Output of a DFT surrogate for real and hypothetical materials

When hexagonal EuZr<sub>2</sub>Zn<sub>6</sub> intermetallic (P6/mmm, #191) is calculated with ML-DFT (r2SCAN), the ε″(633 nm) is 16.2. When hexagonal Y<sub>3</sub>Ba<sub>3</sub>CuAgAl (P-6, #174) is calculated with ML-DFT (r2SCAN), the ε″(633 nm) is 13.0. We ran ML-DFT (r2SCAN) on orthorhombic Sc<sub>2</sub>InGa intermetallic (Pmma, #51) and found that its ε″(633 nm) is 24.7. We ran ML-DFT (r2SCAN) on hexagonal gold chromium germanide AuCrGe<sub>3</sub> (P6<sub>3</sub>/mmc, #194) and found that its ε″(633 nm) is 32.3. When trigonal Ca<sub>3</sub>Y<sub>5</sub>Sc<sub>2</sub>As<sub>8</sub>Au<sub>6</sub> (P-3m1, #164) is calculated with ML-DFT (r2SCAN), the ε″(633 nm) is 11.8. We ran ML-DFT (r2SCAN) on cubic double perovskite Ba<sub>2</sub>YIrO<sub>6</sub> and found that its ε″(633 nm) is 1.4. When orthorhombic Li<sub>6</sub>Cr<sub>9</sub>Ni<sub>5</sub> intermetallic (Pnnm, #58) is calculated with ML-DFT (r2SCAN), the ε″(633 nm) is 22.2. When trigonal zirconium manganese nickel phosphide Zr<sub>7</sub>Mn<sub>14</sub>NiP<sub>15</sub> (P-3m1, #164) is calculated with ML-DFT (r2SCAN), the ε″(633 nm) is 19.0.